This document contains no calculations or measurements, only machine-learned estimates of what each named method would give. Some random noise has been added.

The predicted binding energy (drop in energy from two distant neutral defects to one neutral pair) for Mo occupying one B site next to the Cl_i defect in BAs (F-43m), using surrogate HSE06, is about 3.1 eV.
The entry for a defect pair in zinc-blende ZnTe with interstitial Ti next to an extra S atom between lattice sites records the surrogate HSE06 binding energy (separated minus paired, all defects neutral) as 2.8 eV.
The binding energy (drop in energy from two distant neutral defects to one neutral pair) that surrogate HSE06 assigns to a defect pair in BN (F-43m) with Nb occupying one B site next to Si occupying one N site is about 3.97 eV.
The surrogate HSE06 value of the binding energy for F occupying one O site immediately neighbouring the N_O substitutional defect in polar orthorhombic HfO2 (remark: all defects neutral) is 3.3 eV.
